formula  space group  case  theory  remark  result
Cu2ZnGeTe3S  Cm  vanadium incorporated on the Zn sublattice, optimal growth conditions for forming the defect  ML-r²SCAN+rVV10 with HSE06 band edges  further charges may be stable  defect formation energy at mid-gap 1.3 eV
CaSO3  P21/c  -  ML-r2SCAN  -  average linear thermal expansion coefficient at 300 K 15 ppm/°C